Source of all values: a machine-learned model estimating the named method's output, not calculations or measurements. Some random noise has been added.

For a system consisting of Y_Ge–Fe_i in α-Ge, the estimated HSE E_b (neutral defects, energy released on pairing) is 2.0 eV.
Applied to a vacancy whose nearest neighbours include two Mg and two Al in diamond cubic Si (Fd-3m), estimated HSE gives the total association energy (energy released when the vacancy and all dopants come together, all species neutral) as about 6.0 eV.
The predicted binding energy (energy released on pairing) for neutral defects for a pair made of Cd substituting for Ge and P substituting for Si (CdGe–PSi) in zinc-blende GeSi (F-43m, alloy with ordered site occupancy), using estimated HSE, is 1.8 eV.
Next is a vacancy decorated with one Si and two Mg on adjacent substitutional sites in Ge, where estimated HSE puts the total binding energy (neutral cluster relative to all its separate neutral parts, positive if bound) at about 2.63 eV.
For the incremental interstitial binding energy of the complex formed when S at an interstitial site joins the Sb4V complex in diamond cubic Si (Fd-3m) (remark: all defects neutral), estimated HSE yields -0.2 eV.
Estimated HSE stepwise interstitial binding energy for the S interstitial trapped by a monovacancy with three P substituted in its first shell in Ge (remark: all defects neutral): 1.69 eV.
Note that the estimated HSE E_bind (> 0 is attractive) for neutral defects for the complex formed by an As-for-Si substitution and a Pd-for-Si substitution (AsSi–PdSi) in zinc-blende Si0.5Ge0.5 (F-43m, no. 216, an ordered alloy) is 1.33 eV.
With exchange and correlation described by estimated HSE, the binding energy (positive if they attract) (between neutral defects) for a complex of tantalum at a substitutional site and manganese in an interstitial position in diamond-cubic Ge is 2.00 eV.
The predicted pairing energy for neutral pair from neutral constituents (positive = bound) for sodium on a lattice site neighboring chromium on a lattice site in diamond-cubic Ge (Fd-3m), using estimated HSE, is 1.4 eV.
With the estimated HSE functional, the E<sub>b</sub> for neutral defects (positive means attraction) for Al on Ge's site next to Ta on Si's site in zinc-blende SiGe (F-43m, an ordered alloy) works out to 0.8 eV.
